compound	symmetry	functional	interband ε2 (1.5 eV)
orthorhombic Y4FeCu3	Pmm2	ML-r2SCAN	21.7
orthorhombic PrBC	P212121	ML-r2SCAN	12.5
orthorhombic BaPIn4	Cmcm	ML-r2SCAN	28.1
Ho2Co2Ga	Immm	ML-r2SCAN	25.2
orthorhombic Pd8VSb2	Immm	ML-r2SCAN	35.3
TiCoAl	P63/mmc	ML-r2SCAN	34.2
YTi9Ga2Pd6Pb3	Pm	ML-r2SCAN	28.1
tetragonal Mg13AlZn2Rh2	P4/mbm	ML-r2SCAN	32.8
trigonal Ti29VAg7N16	P3m1	ML-r2SCAN	26.4
rhombohedral Ba3LaB20Pt2	R-3m	ML-r2SCAN	8.4
HfMgTaZn3Tc	Cmcm	ML-r2SCAN	25.4
tetragonal ZrCo3Ni6Sb13Rh9	P4/mmm	ML-r2SCAN	25.2
tetragonal Nb2NiB2	P4/mbm	ML-r2SCAN	23.4
cubic NdBeSn12Hg6Os4	P-43m	ML-r2SCAN	26.0
orthorhombic CaPt3Mg2	Cmmm	ML-r2SCAN	21.2
MgZnIn2Pd4	Pm	ML-r2SCAN	6.3